Machine-learning estimates, not calculations

{"compound": "cubic Si (100) covered by cubic MnSe (100)", "method": "ML-estimated r2SCAN+rVV10", "ideal work of separation (W_sep) [J m⁻²]": 1.4}
{"compound": "orthorhombic Ag3Sn (021) covered by tetragonal PdHg (101)", "method": "ML-estimated r2SCAN+rVV10", "ideal work of separation (W_sep) [J m⁻²]": 1.9}
{"compound": "CrB-type TaB (111) covered by orthorhombic CoGe2 (201)", "method": "ML-estimated r2SCAN+rVV10", "ideal work of separation (W_sep) [J m⁻²]": 3.2}
{"compound": "Cmcm LaRh(111) on Fm-3m GeTe(110)", "method": "ML-estimated r2SCAN+rVV10", "remark": "this method failed a lab check: work of separation", "ideal work of separation (W_sep) [J m⁻²]": 1.6}
{"compound": "MoO2 (100)–Nb (110) interface", "method": "ML-estimated r2SCAN+rVV10", "remark": "this method has passed no lab check, and failed one on pairs that react", "separation work [J m⁻²]": 3.2}
{"compound": "rhombohedral LiCoO2 (10-14) covered by rhombohedral NaLuS2 (10-14)", "method": "ML-estimated r2SCAN+rVV10", "ideal work of separation (W_sep) [J m⁻²]": 0.6}
{"compound": "rhombohedral NaBiO3 (0001) covered by monoclinic TaTe2 (20-1)", "method": "ML-estimated r2SCAN+rVV10", "remark": "this method failed a lab check: work of separation", "ideal work of separation (W_sep) [J m⁻²]": 0.3}
{"compound": "orthorhombic PtSi (100) covered by cubic CoSi (110)", "method": "ML-estimated r2SCAN+rVV10", "ideal work of separation (W_sep) [J m⁻²]": 3.2}
{"compound": "tetragonal Ba3SiO5 (110) covered by orthorhombic Bi2SiO5 (100)", "method": "ML-estimated r2SCAN+rVV10", "ideal work of separation (W_sep) [J m⁻²]": 1.8}
{"compound": "Pm-3m FeRh(110) on R-3m B6P(10-11)", "method": "ML-estimated r2SCAN+rVV10", "remark": "this method failed a lab check: work of separation", "ideal work of separation (W_sep) [J m⁻²]": 4.4}
{"compound": "oP10-CrB4 (001) covered by tetragonal InBi (102)", "method": "ML-estimated r2SCAN+rVV10", "ideal work of separation (W_sep) [J m⁻²]": 1.8}
{"compound": "tetragonal NbPd3 (001) covered by tetragonal CuAl2 (101)", "method": "ML-estimated r2SCAN+rVV10", "ideal work of separation (W_sep) [J m⁻²]": 3.7}
{"compound": "hexagonal MoSe2 (0001) covered by bct In (101)", "method": "ML-estimated r2SCAN+rVV10", "remark": "this method failed a lab check: work of separation", "ideal work of separation (W_sep) [J m⁻²]": 0.4}
{"compound": "cubic ZnSe (111)B covered by rhombohedral Sb2TeSe2 (0001)", "method": "ML-estimated r2SCAN+rVV10", "ideal work of separation (W_sep) [J m⁻²]": 0.4}
{"compound": "rhombohedral Fe2O3 (0001) covered by rhombohedral YI3 (0001)", "method": "ML-estimated r2SCAN+rVV10", "ideal work of separation (W_sep) [J m⁻²]": 0.3}
{"compound": "stannite-type Cu2CdSnTe4 (001) covered by cubic PbSe (100)", "method": "ML-estimated r2SCAN+rVV10", "ideal work of separation (W_sep) [J m⁻²]": 0.5}
{"compound": "m-LaVO4 (011) covered by delafossite PtCoO2 (01-12)", "method": "ML-estimated r2SCAN+rVV10", "remark": "this method failed a lab check: work of separation", "ideal work of separation (W_sep) [J m⁻²]": 0.8}
{"compound": "P6322 BaAl2O4(0001) on F-43m AlSb(111)B", "method": "ML-estimated r2SCAN+rVV10", "ideal work of separation (W_sep) [J m⁻²]": 2}
{"compound": "orthorhombic Sr2Nb2O7 (010) covered by hexagonal PdTe (10-10)", "method": "ML-estimated r2SCAN+rVV10", "remark": "this method failed a lab check: work of separation", "ideal work of separation (W_sep) [J m⁻²]": 0.3}
{"compound": "Pm-3m Ni3Ge(110) on Fd-3m C(111)", "method": "ML-estimated r2SCAN+rVV10", "remark": "this method failed a lab check: work of separation", "ideal work of separation (W_sep) [J m⁻²]": 4.9}
{"compound": "tetragonal TiAlN2 (001) [rock salt (100)] covered by tetragonal TiAl3 (001)", "method": "ML-estimated r2SCAN+rVV10", "ideal work of separation (W_sep) [J m⁻²]": 2.5}
{"compound": "orthorhombic PdS2 (001) covered by hexagonal InN (10-10)", "method": "ML-estimated r2SCAN+rVV10", "ideal work of separation (W_sep) [J m⁻²]": 0.7}
{"compound": "Pm-3m ThRh3(100) on P4/nmm PrOCl(001)", "method": "ML-estimated r2SCAN+rVV10", "remark": "this method failed a lab check: work of separation", "ideal work of separation (W_sep) [J m⁻²]": 1.1}
{"compound": "Ti-terminated Ti2SC (0001)–Rh (001) interface", "method": "ML-estimated r2SCAN+rVV10", "remark": "this method has passed no lab check, and failed one on pairs that react", "separation work [J m⁻²]": 6.2}
{"compound": "hexagonal Pt2B (10-10) covered by hexagonal NiSb (10-10)", "method": "ML-estimated r2SCAN+rVV10", "ideal work of separation (W_sep) [J m⁻²]": 1.9}
{"compound": "cubic Bi4Si3O12 (100) covered by γ-Ni (100)", "method": "ML-estimated r2SCAN+rVV10", "remark": "this method failed a lab check: work of separation", "ideal work of separation (W_sep) [J m⁻²]": 1.5}
{"compound": "Pm-3m CuAu3(110) on Pnma La2TiO5(100)", "method": "ML-estimated r2SCAN+rVV10", "remark": "this method failed a lab check: work of separation", "ideal work of separation (W_sep) [J m⁻²]": 1.4}
{"compound": "tetragonal Ti2N (210) covered by face-centered cubic Au (111)", "method": "ML-estimated r2SCAN+rVV10", "ideal work of separation (W_sep) [J m⁻²]": 3.4}
{"compound": "kesterite-type Cu2ZnSnS4 (001) covered by cubic LuRh2 (100)", "method": "ML-estimated r2SCAN+rVV10", "remark": "this method failed a lab check: work of separation", "ideal work of separation (W_sep) [J m⁻²]": 3}
{"compound": "orthorhombic Rh2O3 (001) covered by cubic Nb3Pt (110)", "method": "ML-estimated r2SCAN+rVV10", "remark": "this method failed a lab check: work of separation", "ideal work of separation (W_sep) [J m⁻²]": 5.3}
{"compound": "I4/mmm Bi2O2Se(103) on I4/mmm Sm2O2Te(101)", "method": "ML-estimated r2SCAN+rVV10", "ideal work of separation (W_sep) [J m⁻²]": 0.9}
{"compound": "tetragonal Ti3Ge (110) covered by CsCl-type YAg (111)", "method": "ML-estimated r2SCAN+rVV10", "ideal work of separation (W_sep) [J m⁻²]": 2.3}